Approximate values: calculated results with some random noise added.

In approximate r²SCAN, the activation barrier for 3D migration (upper bound) associated with Pt migration by the interstitial mechanism in GeO2 (P42/mnm, rutile, charge +2) is 1.31 eV.
Next is the Si_La–N_O complex in hexagonal lanthanum oxide (P-3m1, no. 164), where approximate HSE puts the binding energy Eb (energy released on pairing) for neutral pair from neutral constituents at about 2.82 eV.
Within the approximate r²SCAN approximation, the minimum computed energy of the pair at 4.49 Å relative to the pair at its shortest separation (total charge -4) for the C_O–Ba_Hf complex in monoclinic hafnium oxide takes the value about -0.63 eV.
The value we adopt for the approximate r²SCAN+rVV10 with HSE06 band edges valence-band offset (ZnPS3 minus PbO) of a PbO/ZnPS3 van der Waals heterostructure (remark: this method failed a lab check: barrier for holes) is about -1.3 eV.
According to approximate r²SCAN with HSE06 band edges, the n-type Schottky barrier height for SrSi on Ga2AsSb(110) (remark: this method failed its lab check) equals about -0.2 eV.
According to approximate r²SCAN+rVV10 with HSE06 band edges, the p-type Schottky barrier height for Im-3m Ta(100) on Pmn21 Cu3PSe4(110) (remark: this method failed a lab check: a barrier's change between two metals on one substrate) equals 0.69 eV.
Approximate HSE charge-state transition level (−/2−) referenced to the VBM for the Ga_As–Be_Ga complex in zinc-blende gallium arsenide: about 1.05 eV.
For N diffusing interstitially in monoclinic ZrO2 (zirconia) (P2_1/c, no. 14, monoclinic, 3- charge state) (remark: The r2SCAN search in 96 sites also met a path whose top is at only about 1.2 eV), approximate r²SCAN gives the activation barrier for 3D migration (upper bound) as about 2.61 eV.
When a PtSSe/PbFI van der Waals heterostructure is treated with approximate r²SCAN+rVV10 with HSE06 band edges, the conduction-band offset (PtSSe minus PbFI) is 0.36 eV.
With approximate PBE0, the binding energy Eb (energy released on pairing) for (Al_Si-H_i)^{0} formed from Al_Si^{-} + H_i^{+} for the H_i–Al_Si complex in zircon (ZrSiO4) is 0.9 eV.
The approximate HSE data give the valence-band offset (Si0.5Ge0.5 minus Si) for the interface of Si0.5Ge0.5 grown on (001) silicon (remark: the alloy is an ordered stand-in) as 0.35 eV.
Result for the As_Si–As_Si complex in silicon-I, approximate HSE level, binding energy Eb (energy released on pairing) for neutral pair from neutral constituents: about 0.82 eV.
The predicted binding energy Eb (energy released on pairing) for neutral pair from neutral constituents for F on O's site next to a vacancy of Si in HfSiO4 (I41/amd) (remark: the host may rearrange around F_O–v_Si(0); F_O–v_Si can rearrange into a lower defect; v_Si(0) can rearrange into a lower defect; v_Si can rearrange into a lower defect), using approximate HSE, is 6.7 eV.
